Neural-network predictions:

Formula & Space group & Case & Functional & Valence band maximum below the vacuum level [eV] \\
\hline
orthorhombic BaHf$_2$O$_5$(011) surface & Fddd & from the bulk band edges & ML-HSE & 6.32 \\